# Properties predicted by machine learning for materials that may not exist

At the ML-HSE06 hybrid DFT level, Co₃Si₂SnTe₁₂ (space group C2/c, monoclinic) shows a predicted band gap of 0.00 eV.